Machine-learned estimates follow: all values approximate what the named method would give, and none is a calculation or measurement. Some random noise has been added.

Result for the Ir(111)/HfO2(110) (polar orthorhombic hafnia structure) stack with Cl at 0.82 monolayer coverage between the layers (remark: this method failed a lab check: a work of adhesion's change between two substrates), ML-estimated r²SCAN+rVV10 level, relaxed separation work (lower of the values for leaving the impurity on the film or on the substrate): 1.3 J m-2.
For a system consisting of the Mo(110)/CoSi(110) (FeSi type) junction incorporating 1.2e15 H atoms per square centimetre (remark: not checked against measurements), the ML-estimated r2SCAN interfacial work of separation is 1.7 J m-2.
The film-substrate work of separation (including relaxation, with the impurity remaining on the surface where it is more stable) obtained with ML-estimated r²SCAN+rVV10 for Cr(110) on Y2O3(110) (bixbyite type) with Cl at 0.42 monolayer coverage between them (remark: this method failed a lab check: a work of adhesion's change between two substrates) is about 0.6 J m-2.
Checked the ML-estimated r²SCAN+rVV10 relaxed work of separation (cost per unit area of detaching the film, with the impurity on the more favourable face) for the interface between CuAu(101) and Ru-terminated RuSi(111) (caesium chloride type) containing 1/3 ML of S (remark: this method has passed no lab check, and failed one on pairs that react) and got 1.40 J m-2.
Note on Sn(100) on Al2O3(0001) (corundum structure) with S impurities at 1.2e15 cm⁻² trapped beneath the film (remark: this method failed a lab check: a work of adhesion's change between two substrates): relaxed work of separation (impurity left on the energetically preferred surface) with ML-estimated r²SCAN+rVV10 is about 0.5 J m-2.
In the case of the interface between Rh(001) and LaScO3(100) (orthorhombic perovskite type) containing Mn at 1/3 monolayer coverage (remark: this method failed a lab check: a work of adhesion's change between two substrates), the impurity-modified work of separation from ML-estimated r²SCAN+rVV10 is 2.0 J m-2.
According to ML-estimated r2SCAN, the relaxed work of adhesion for Pt(001) on IrO2(110) (rutile type) with Cl at 0.23 monolayer coverage trapped beneath the film (remark: not checked against measurements) equals 0.90 J m-2.
We consider TiO2-terminated SrTiO3(001) (cubic perovskite type) covered first with 11.9 S atoms per square nanometre and then with Ni(001) (remark: not checked against measurements), for which the ML-estimated r2SCAN separation energy per unit area (after relaxation, impurity kept on the side that minimizes the energy) is 0.04 J m-2.
With exchange and correlation described by ML-estimated r2SCAN, the interfacial work of separation for ZrO2(001) (baddeleyite structure) covered first with 11.2 atoms of F per square nanometre and then with Co(0001) (remark: not checked against measurements) is 1.40 J m-2.
Modelling the Tl(0001)/MoB2(01-12) (rhombohedral MoB2 type) interface with F at 13.9 atoms per nm² (remark: not checked against measurements) with ML-estimated r2SCAN, one finds that the separation energy per unit area (after relaxation, impurity kept on the side that minimizes the energy) is 0.6 J m-2.
With the ML-estimated r²SCAN+rVV10 functional, the relaxed separation work (lower of the values for leaving the impurity on the film or on the substrate) for the Ag(001)-on-ZnO(10-10) (wurtzite type) interface carrying H impurities at 1.2e15 cm⁻² (remark: this method failed a lab check: a work of adhesion's change between two substrates) works out to about 0.8 J m-2.
If ML-estimated r²SCAN+rVV10 is used for the Au(111)-on-TiN(110) (rock salt type) interface carrying Cl at a dose of 9.9e14 cm^-2 (remark: this method has passed no lab check, and failed one on pairs that react), the resulting relaxed work of separation is 0.9 J m-2.
Here the relaxed separation work for a film of Cu(111) on MoO3(100) (molybdite type) with 1/3 ML of H at the interface (remark: this method failed a lab check: a work of adhesion's change between two substrates) is given by ML-estimated r²SCAN+rVV10 as 0.79 J m-2.
